Estimates from a network trained on simulations for materials that may not exist:

Formula  Symmetry  Case  Method  Remark  Ionization potential [eV]
BaGeTeO6  P312  (10-11) surface  ML-r²SCAN  -  6.62
MgCdAs4S8(10-1) surface  C2/m, #12  -  ML-r²SCAN  -  5.45
Mg3Se2S(11-20) surface  P3m1, #156  -  ML-r²SCAN+rVV10  -  6.45
La18MoW2O36(10-11) surface  R-3, #148  -  ML-r²SCAN+U  -  5.33
Sr6P3N(10-14) surface  R-3c, #167  -  ML-r²SCAN  -  2.46
BaPtCl5(110) surface  C2/c, #15  -  ML-r²SCAN+rVV10  -  6.71
Ba2Bi2Te5  P21/c  (101) surface  ML-r²SCAN  -  4.85
K2InGaAs4(10-1) surface  P21, #4  -  ML-r²SCAN+rVV10  -  3.47
YGa3O6(201) surface  P42/nmc, #137  -  ML-r²SCAN+rVV10  -  6.63
Sr3In2(SbTe4)4  P21/c  (010) surface  ML-r²SCAN  -  4.97
GaSnGeP(210) surface  Pmn21, #31  -  ML-r²SCAN+rVV10  -  4.92
Al5RhTe3O18(010) surface  Cmm2, #35  -  ML-r²SCAN  -  7.17
Sc2SiTe5(001) surface  P-1, #2  -  ML-r²SCAN+rVV10  -  5.45
Fe3O2(BO3) ludwigite(010) surface  Pbam, #55  -  ML-r²SCAN+U  -  4.73
PF3(112) surface  Pnma, #62  -  ML-r²SCAN+rVV10  -  7.76
TlGaTe2(010) surface  Pca21, #29  -  ML-r²SCAN  -  4.75
Cs4P2Se9(010) surface  C2/c, #15  -  ML-r²SCAN+rVV10  -  4.36
Bi2MgO6(2-1-11) surface  P-31m, #162  -  ML-r²SCAN  -  7.35
Cs3ClF6  Immm  (103) surface  ML-r²SCAN  -  5.98
Be4BAsS4(11-20) surface  R3m, #160  -  ML-r²SCAN  -  5.59
C7H7CuINO2(001) surface  P21/c, #14  -  ML-r²SCAN  -  4.27
V2Mo2O11(0001) surface  P-3, #147  -  ML-r²SCAN+U+rVV10  -  8.90
CuHgO2(10-1) surface  P21/c, #14  -  ML-r²SCAN  -  5.55
Li2SrSnS4(110) surface  I-42m, #121  -  ML-r²SCAN  -  5.57
BiGaO3(010) surface  P21/c, #14  -  ML-r²SCAN  -  5.90
NaTlOsF6  P312  (20-21) surface  ML-r²SCAN  -  5.29
MgBeGaPN4(010) surface  P21/c, #14  -  ML-r²SCAN  -  5.03
AlS(0001) surface  P-3m1, #164  -  ML-r²SCAN+rVV10  -  6.11
NaZnSeO4(OH)  Pnma  (100) surface  ML-r²SCAN+rVV10  -  7.01
Y3Si5ON9  Pbcm  (011) surface  ML-r²SCAN+rVV10  -  4.84
NdTaO4(010) surface  C2/c, #15  -  ML-r²SCAN  4f levels left out  7.41
BeNiCr2O5(021) surface  Pbam, #55  -  ML-r²SCAN  -  4.79